Rough figures, taken from calculations and perturbed at random.

Result for Sn on Ge's site next to a vacancy of Ge in diamond-cubic Ge (Fd-3m), approximate HSE06 hybrid DFT level, binding energy (neutral defects, > 0 is attractive): 0.92 eV.
The binding energy (C_O⁰ + Ge_Al⁺ ⇌ (C_O-Ge_Al)⁺, > 0 is attractive) obtained with approximate HSE06 hybrid DFT for C on O's site next to Ge on Al's site in α-Al2O3 (R-3c) is about 0.7 eV.
Estimated ε(+/0) − Ev for a substitutional oxygen impurity at the nitrogen site next to a hydrogen interstitial (O_N–H_i) in h-boron nitride (P6_3/mmc, no. 194) (approximate r2SCAN meta-GGA): 0.3 eV.
According to approximate r2SCAN meta-GGA, the energy to transfer the dopant from the GaAs interior to the interface for the AlAs/GaAs(001) heterojunction with an interfacial P_As defect (1.56×10¹⁴/cm²) equals about -0.15 eV.
The approximate HSE06 + SOC data give the valence band offset Ev(InAs) − Ev(In0.125Ga0.875Sb) for indium arsenide/Ga0.875In0.125Sb grown on GaSb(110) as about -0.44 eV.
The approximate r2SCAN meta-GGA ΔE_seg (deepest site) for Al in Rh at 500 K is about -0.35 eV.
Property: energy to move the dopant from the silicon interior to the Si0.5Ge0.5 interior; system: Mg in place of Ge or Si at the interface of Si0.5Ge0.5 on Si(110) (1.19×10¹⁴ per cm²) (remark: another sort of site lies lower; the alloy is an ordered stand-in); approximate HSE06 hybrid DFT value: about -0.54 eV.
Applied to the antimony atom replacing germanium at site 4 (atomic plane 3, 4 Si in the first coordination shell) in sample 2 of the junction between Si0.5Ge0.5 and amorphous Ni0.50(Si,Ge)0.50, approximate r2SCAN (VASP, unrelaxed) gives the shift in the Schottky barrier for electrons as -0.70 eV.
Modelling an AlGaN2(010) [Pmc2_1] [wurtzite (10-10)]/CaPtO3(001) [Cmcm] heterostructure with approximate r2SCAN+rVV10 with HSE06 band edges, one finds that the conduction band offset Ec(AlGaN2) − Ec(CaPtO3) is 2.12 eV.
In this work, the formation energy of a vacancy for Nb migration by the vacancy mechanism in Ti (P63/mmc, hcp, on Ti's site, paired with a vacancy of Ti) at the approximate r2SCAN meta-GGA level is 2.6 eV.
If you need the ΔEm for 3D migration for migration of the vanadium interstitial in aluminum arsenide (q = 0, unpaired electrons: 5), approximate r2SCAN meta-GGA gives 1.38 eV.
The approximate HSE06 hybrid DFT result for the ΔEm for 3D migration of Al migration by the vacancy mechanism in BN (F-43m, zinc-blende, on B's site, paired with a vacancy of B, charge -3) is 2.98 eV.
Here the migration barrier in the (0 0 1) plane for migration of the sodium interstitial in aluminum nitride (q = +1) (remark: r2SCAN's barrier changed by +0.40 eV from the smaller supercell to the larger, so it may not be converged in the cell's size) is given by approximate r2SCAN meta-GGA as about 1.5 eV.
Evaluating the upper-bound migration barrier for 3D percolation for migration of the vanadium interstitial in α-quartz silica (q = +2, unpaired electrons: 3) with approximate r2SCAN meta-GGA gives about 1.45 eV.
For reference, the approximate r2SCAN+rVV10 with HSE06 band edges valence band offset Ev(LaAlO3) − Ev(BaO) for a lanthanum aluminate (100) [Pm-3m]/barium oxide (100) [Fm-3m] heterostructure is -0.6 eV.
System: In0.6875Ga0.3125As/Al0.125Ga0.875As0.4375Sb0.5625 on InP(001); functional: approximate HSE06 + SOC; conduction band offset Ec(Al0.125Ga0.875As0.4375Sb0.5625) − Ec(In0.6875Ga0.3125As): 0.7 eV.
